# Approximate values from a learned model for known or invented materials (not calculations)

| compound | space group | theory | electron effective mass [m_e] |
|---|---|---|---|
| IrNiCl5 | No. 70 | ML-r2SCAN+U+rVV10 | 7.1 |